Compound	Theory	Density (d) [g/cm³]
amorphous GaTeSe (atomic ratio Ga:Te:Se = 22:56:22)	an ML model of a learned potential	5.23